Machine-learning estimates, not calculations

At the estimated r2SCAN+rVV10 level, Zr(0001) on a Fe(100) substrate shows a work of separation per unit area of 4.8 J/m².